These calculated values have been blurred a little, so none is exact.

Approximate r2SCAN | Mg solute in Au at 900 K | GB segregation free energy | about -0.4 eV
Result for P_Ge at the a-Ni0.50Ge0.50/Ge contact (plane 3, site 1, 4 Ge neighbours, sample 3), approximate r2SCAN (VASP, relaxed) level, segregation energy E_seg from the bulk: -0.4 eV.
The approximate r2SCAN+rVV10 with HSE06 band edges functional places the hole barrier from the bottom layer into the top layer for Cu2WS4 on GaGeTe (remark: this method failed a lab check: barrier for holes) at 1.33 eV.
The ε(0/+) − E_v for the Si_As-V_As complex in zinc-blende BAs (remark: Si_As–v_As(+1) can rearrange into a lower defect; Si_As–v_As(0) can rearrange into a lower defect; at or just beyond a band edge in HSE06), according to approximate r2SCAN, is about -0.53 eV.
Our approximate HSE06 estimate of the solute energy within Al0.25Ga0.75As referenced to that within GaAs for Te in place of As at the interface of Al0.25Ga0.75As on GaAs(001) (1.56×10¹⁴ per cm²) is about -0.05 eV.
For the hole barrier from the film into the substrate of tetragonal MgGeP2(110) with a tetragonal SnO2(110) overlayer, approximate r2SCAN+rVV10 with HSE06 band edges yields about -2.61 eV.
For a system consisting of In_Si at the a-Ti0.33Si0.67/Si contact (plane 2, site 3, 4 Si neighbours, sample 4), the approximate HSE06 (Ansatz, unrelaxed) segregation energy E_seg from the bulk is -0.63 eV.
The entry for Si/Si0.8125Ge0.1875 on Si0.8125Ge0.1875(001) records the approximate HSE06 + SOC hole barrier from the first layer into the second layer as -0.08 eV.
Evaluating the migration barrier for 3D percolation for Be diffusing interstitially in Y3Al5O12 (yttrium aluminum oxide) (Ia-3d, garnet, q=+2) with approximate r2SCAN gives 1.1 eV.
Within the approximate r2SCAN+rVV10 with HSE06 band edges approximation, the electron barrier from the substrate into the film for R-3m KNdS2(10-14) on I-42d ZnSnAs2(110) (remark: 4f levels left out) takes the value 1.75 eV.
The E(solute at interface) − E(solute in bulk Al0.25Ga0.75As) obtained with approximate HSE06 for sulfur substituted for arsenic at the interface of Al0.25Ga0.75As grown on GaAs(001) (1.56×10¹⁴ per cm²) is about -0.05 eV.
Modelling Sb migration by the interstitial mechanism in Sc2O3 (Ia-3, bixbyite, charge +1) with approximate r2SCAN, one finds that the migration barrier for 3D percolation is about 2.59 eV.
Next is the La_Hf-Mg_Hf complex in monoclinic HfO2, where approximate r2SCAN puts the binding energy (isolated defects minus complex) for La_Hf[-] + Mg_Hf[2-] → (La_Hf-Mg_Hf)[3-] at about 0.04 eV.
For vacancy-mediated C diffusion on the O sublattice in SrTiO3 (strontium titanium oxide) (I4/mcm, tetragonal, q=0), approximate r2SCAN gives the migration barrier for 3D percolation as 1.95 eV.
Density functional theory with approximate PBE0 puts the binding energy (isolated defects minus complex) for Al_Ga[0] + Zn_Ga[0] → (Al_Ga-Zn_Ga)[0] for the Al_Ga-Zn_Ga complex in β-Ga2O3 at about -0.31 eV.
Using approximate HSE06, we find that the site energy w.r.t. the main interface site (substituting for Ga, 4th GaSb atomic layer) for beryllium substituted for gallium at the interface of InAs grown on GaSb(001) (1.33×10¹⁴ per cm²) is 0.06 eV.
